Estimated by a model fitted to DFT

rhombohedral Sb(0001)/B2 TiRe(100) stack | ML-r2SCAN+rVV10 | W_sep: 2.67 J/m^2
Sn-terminated CaSnO3(010) covered by Cd(0001) | ML-r2SCAN+rVV10 (remark: this method failed a lab check: a work of adhesion's change between two substrates) | W_sep: 1 J/m^2
monoclinic Ba2ZnO3(001)/rock-salt LiF(100) stack | ML-r2SCAN+rVV10 | W_sep: 0.53 J/m^2
tetragonal TiAl(001)/orthorhombic HfSi(001) stack | ML-r2SCAN+rVV10 | W_sep: 3.5 J/m^2
cubic Ir(110)/tetragonal Fe2B(101) stack | ML-r2SCAN+rVV10 | W_sep: 4.7 J/m^2
trigonal Zr5Te6(10-10)/L21 Co2FeAl(111) stack | ML-r2SCAN+rVV10 | W_sep: 3.17 J/m^2
monoclinic TaSb2(20-1)/cubic HfW2(110) stack | ML-r2SCAN+rVV10 | W_sep: 3.34 J/m^2
P4/mmm TiAl(110) on C2/m Y2Si2O7(110) | ML-r2SCAN+rVV10 (remark: this method failed a lab check: work of separation) | W_sep: 1.2 J/m^2
orthorhombic CsS(010)/trigonal MgBr2(0001) stack | ML-r2SCAN+rVV10 | W_sep: 0.17 J/m^2
rhombohedral RbDyO2(10-14)/cubic Cs2PbCl6(110) stack | ML-r2SCAN+rVV10 | W_sep: 0.65 J/m^2
rhombohedral LaCuO3(01-12)/cubic HoTl(110) stack | ML-r2SCAN+rVV10 | W_sep: 5.66 J/m^2
P6/mmm AlB2(10-12) on P63/mcm Mn5Ge3(10-10) | ML-r2SCAN+rVV10 | W_sep: 2.38 J/m^2
rhombohedral MoB2(10-11)/cubic CdS(110) stack | ML-r2SCAN+rVV10 (remark: this method failed a lab check: work of separation) | W_sep: 2 J/m^2
wurtz-stannite Cu2ZnSiS4(110)/rhombohedral CuInO2(01-12) stack | ML-r2SCAN+rVV10 | W_sep: 0.61 J/m^2
L12 CuAu3(110)/tetragonal CaO2(001) stack | ML-r2SCAN+rVV10 (remark: this method failed a lab check: work of separation) | W_sep: 0.94 J/m^2
orthorhombic Cu3Sn(001)/trigonal ZrSe2(0001) stack | ML-r2SCAN+rVV10 (remark: this method failed a lab check: work of separation) | W_sep: 0.45 J/m^2
cubic TiC(100)/rock-salt ErAs(100) stack | ML-r2SCAN+rVV10 | W_sep: 1.17 J/m^2
hexagonal Ru7B3(10-10)/hexagonal WSe2(0001) stack | ML-r2SCAN+rVV10 (remark: this method failed a lab check: work of separation) | W_sep: 1.23 J/m^2
C2/m Ni3Sn4(001) on I4/mmm Ba4Sb2O(001) | ML-r2SCAN+rVV10 (remark: this method failed a lab check: work of separation) | W_sep: 0.92 J/m^2
Fm-3m Pd(111) on Fm-3m Ag(111) | ML-r2SCAN+rVV10 | W_sep: 3 J/m^2
Pnma Pt3Ge2(100) on P63/mmc Pt2Si3(0001) | ML-r2SCAN+rVV10 | W_sep: 3.08 J/m^2
M-LiTa3O8(110)/antifluorite Li2O(111) stack | ML-r2SCAN+rVV10 | W_sep: 0.37 J/m^2
C2/m Nb6C5(11-1) on P63/mmc Tc(10-10) | ML-r2SCAN+rVV10 | W_sep: 4.09 J/m^2
hexagonal Ni3N(0001)/bcc Na(111) stack | ML-r2SCAN+rVV10 | W_sep: 1.96 J/m^2
cubic TmAu(110)/ferroelectric orthorhombic HfO2(100) stack | ML-r2SCAN+rVV10 (remark: this method failed a lab check: work of separation) | W_sep: 1.81 J/m^2
cubic PbSe(100)/antiperovskite K3OI(110) stack | ML-r2SCAN+rVV10 | W_sep: 0.4 J/m^2
I4/m Hf5Te4(110) on Pnma Ca2Sn(001) | ML-r2SCAN+rVV10 (remark: this method failed a lab check: work of separation) | W_sep: 0.82 J/m^2
rock-salt TbAs(100)/fcc Cu(110) stack | ML-r2SCAN+rVV10 | W_sep: 1.88 J/m^2
R-3m LiPb(11-20) on P-3m1 Ti2O(0001) | ML-r2SCAN+rVV10 | W_sep: 2.16 J/m^2
orthorhombic Fe3Al2Si4(010)/tetragonal Mo3B2(110) stack | ML-r2SCAN+rVV10 | W_sep: 4.16 J/m^2
hexagonal Hf5Al3N(10-10)/orthorhombic P2O5(100) stack | ML-r2SCAN+rVV10 (remark: this method failed a lab check: work of separation) | W_sep: 0.43 J/m^2
Li(110) on N-ended Ti3AlN(111) (antiperovskite structure) | ML-r2SCAN+rVV10 (remark: this method has passed no lab check, and failed one on pairs that react) | W_sep: 2.08 J/m^2